Values estimated by a neural network.

Compound & Space group & System & Method & Result \\
\hline
Ni2F8I3NSn & Pna21 & - & ML-r²SCAN+rVV10 shifted to the HSE06 gap & efficiency of an ideal solar cell 0.5 μm thick by direct absorption 6 % \\
Bi2 Co1 O8 Pt1 & P3m1, No. 156 & - & ML-r²SCAN+U+rVV10 & largest atomic moment 2.1 μB \\
K3NaMoOs3O8 & P1 & (01-1) surface & ML-r²SCAN+U & tensile surface stress averaged over directions 0.5 N/m \\
As1 Se6 Te2 & C2/m, No. 12 & - & ML-DFT-r2SCAN & unscreened plasma energy of free electrons 2.1 eV \\